Note: every value here is a machine-learned estimate of the named method's result; none was calculated or measured. Some random noise has been added.

The neutral complex binding energy for the first-neighbour pair formed by Se on the Mo sublattice and an added Ru atom on top of the layer in monolayer MoTe2, according to surrogate HSE06, is 2.3 eV.
The neutral binding energy (referenced to the two isolated neutral defects, positive if pairing is favoured) obtained with surrogate HSE06 for La2O3 containing the Nb-on-La substitution and F occupying one O site as nearest neighbours is about 0.34 eV.
In this work, the binding energy (drop in energy from two distant neutral defects to one neutral pair) for the N-on-S substitution with a vacant W site as its nearest neighbour in monolayer WS2 at the surrogate HSE06 level is about 0.5 eV.
According to surrogate HSE06, the pair dissociation energy (energy needed to split the neutral pair into isolated neutral defects) for the 1NN complex of Ta occupying one Al site with one Ru atom in an interstitial position in wurtzite AlN equals 0.2 eV.
Within surrogate r2SCAN+rVV10, the relaxed interfacial work of separation for the Ti(0001)-on-rhombohedral trifluoride-type AlF3(10-10) interface carrying 0.38 ML of Cr (remark: this method failed a lab check: a work of adhesion's change between two substrates) comes to 1.3 J/m².
The surrogate r2SCAN number for the relaxed adhesion energy (work per area to split the interface, minimized over which surface keeps the impurity) of an interface holding an amount of S equivalent to 1 ML between Au(111) and NbC(110) (rock salt structure) (remark: not checked against measurements) is 0.36 J/m².
For the nearest-neighbour configuration of an interstitial B atom and Y at a site normally held by Ge in Ge (Fd-3m), the neutral binding energy (referenced to the two isolated neutral defects, positive if pairing is favoured) at the surrogate HSE06 level of theory is about 3.36 eV.
The surrogate HSE06 data give the pair binding energy (neutral charge states, negative if unbound) for the nearest-neighbour pair of a single Se atom replacing Si and Cr occupying one Ge site in SiGe (F-43m) as 2.0 eV.
